Approximate values: calculated results with some random noise added.

Estimated p-SBH for the Ni3Sn4/ZnO(0001) interface (remark: this method failed its lab check) (approximate r2SCAN with HSE06 band edges): about 2.01 eV.
[approximate r2SCAN+rVV10 with HSE06 band edges] The valence band discontinuity ΔEv (positive if higher in Rb2Se3) for Cmc21 Rb2Se3(010) on P4mm PbTiO3(100) is 1.0 eV.
Result for the fluorine interstitial at the interface between In0.5Al0.5As and the InP(001) substrate (1.43×10¹⁴ atoms/cm²), approximate DFT-HSE06 level, impurity segregation energy (interface minus bulk InP): -0.72 eV.
If you need the shift in band alignment of Al0.25Ga0.75N with respect to GaN for Te_N at the Al0.25Ga0.75N/GaN(0001) interface (2.85×10¹⁴ atoms/cm²), approximate DFT-HSE06 gives 0.10 eV.
For the Mg_B–V_B center in cubic boron nitride (remark: Mg_B–v_B(-4) may not be converged; Mg_B–v_B can rearrange into a lower defect), approximate DFT-r2SCAN gives the (-3/-4) CTL above the VBM as about 4.90 eV.
The metastable (+5/+4) CTL above the VBM for the F_O–N_O center in bixbyite yttrium(III) oxide (remark: F_O–N_O(+5) may not be converged), according to approximate DFT-HSE06, is about 1.0 eV.
The approximate DFT-HSE06 result for the (0/-2) CTL above the VBM of the Mg_Sc–Zr_Sc center in cubic scandium(III) oxide is about 5.12 eV.
If you need the binding energy Eb (F_N^•• + Li_Ga′ ⇌ (F_N–Li_Ga)^•, positive = bound) for the F_N–Li_Ga center in wurtzite gallium(III) nitride, approximate DFT-HSE06 gives about 1.64 eV.
The approximate DFT-HSE06 prediction for the binding energy Eb (Zn_Ga′ + V_Ga^× ⇌ (Zn_Ga–V_Ga)′, positive = bound) of Zn on Ga's site next to a vacancy of Ga in wurtzite GaN (P63mc) (remark: Zn_Ga–v_Ga can rearrange into a lower defect) is about 0.1 eV.
With exchange and correlation described by approximate DFT-HSE06, the (+2/+1) CTL below the CBM for F on O's site next to S on O's site in alpha-quartz SiO2 (P3221) (remark: F_O–S_O(+1) has rearranged away from the named sites; the host may rearrange around F_O–S_O(+2)) is 7.2 eV.
System: a Σ13(510) grain boundary in W with P in hole 3; functional: approximate DFT-r2SCAN; GB segregation energy E_seg per defect: about -1.99 eV.
The entry for the Na_Zn–V_Zn center in cubic zinc(II) sulfide (remark: the host may rearrange around Na_Zn–v_Zn(0); Na_Zn–v_Zn can rearrange into a lower defect) records the approximate DFT-HSE06 binding energy Eb (neutral pair from neutral constituents, positive = bound) as 1.2 eV.
The predicted impurity segregation energy (interface minus bulk In0.5Ga0.5As) for Cd substituting for Al, Ga or In at the In0.5Al0.5As/In0.5Ga0.5As(001) interface (0.72×10¹⁴ atoms/cm²), using approximate DFT-r2SCAN, is about 0.03 eV.
At the approximate DFT-HSE06 level, the binding energy Eb (neutral pair from neutral constituents, positive = bound) for the C_N–Mg_Al center in 2H-aluminium nitride is about 1.37 eV.
For a vacancy of Be next to a vacancy of O in wurtzite BeO (P63mc), the (+2/+1) CTL above the VBM at the approximate DFT-r2SCAN level of theory is about 0.0 eV.
